Task: estimate the ML-r²SCAN result for W5O12 (P213).
Answer: CBM effective mass 9.6 m_0

Task: estimate the ML-r²SCAN+rVV10 result for a film of cubic Sr3SnO(110) on hexagonal cobalt(0001) (remark: this method failed a lab check).
Answer: work of separation 1.47 J m-2

Q: What does ML-r²SCAN give for melt-quenched amorphous ZrO2-Ta2O5 (molar ratio 71:29) (remark: a learned potential made the glass)?
A: The ε(0) is 21.6.

Q: What does ML-HSE06 + SOC give for an In0.5Al0.5As0.5Sb0.5/CdMgTe (56.25% Cd) heterostructure, strained to Hg0.5Zn0.5Te (110) (remark: this method failed a lab check)?
A: The CBM of Cd0.5625Mg0.4375Te relative to In0.5Al0.5As0.5Sb0.5 is 0.74 eV.